Estimated by a model fitted to DFT

CoSi₂(111)/CuSe₂(101) stack | ML-r2SCAN+rVV10 | work of separation per unit area 1.33 J m-2
BaSe(100)/AgI(110) stack | ML-r2SCAN+rVV10 | work of separation per unit area 0.4 J m-2
ScPdSb(110)/SiC₂N₄(100) stack | ML-r2SCAN+rVV10 | work of separation per unit area 1.27 J m-2
LaSn₃(100)/Rh(110) stack | ML-r2SCAN+rVV10 | work of separation per unit area 3.77 J m-2
P4/mmm MnPt(110) on C2/m Hf2Te(001) | ML-r2SCAN+rVV10 | work of separation per unit area 2.14 J m-2
ZnGa₂O₄(100)/PrSF(001) stack | ML-r2SCAN+rVV10 | work of separation per unit area 1.74 J m-2
Co₂FeSi(110)/NdRhO₃(100) stack | ML-r2SCAN+rVV10 (remark: this method failed a lab check: work of separation) | work of separation per unit area 2.94 J m-2
Ni(111) in contact with Ta₂B(101) | ML-r2SCAN+rVV10 (remark: this method has passed no lab check, and failed one on pairs that react) | interface separation energy 4.61 J m-2
Cu(001) in contact with C49-type TiSi₂(001) | ML-r2SCAN+rVV10 (remark: this method has passed no lab check, and failed one on pairs that react) | interface separation energy 2.98 J m-2
Ag(001) in contact with LiYF₄(101) | ML-r2SCAN+rVV10 (remark: this method failed a lab check: a work of adhesion's change between two substrates) | interface separation energy 0.4 J m-2
P63/mmc Ti(10-11) on R-3m SrCN2(01-12) | ML-r2SCAN+rVV10 (remark: this method failed a lab check: work of separation) | work of separation per unit area 1.32 J m-2
NdGa₂(0001)/Ag(100) stack | ML-r2SCAN+rVV10 | work of separation per unit area 2.16 J m-2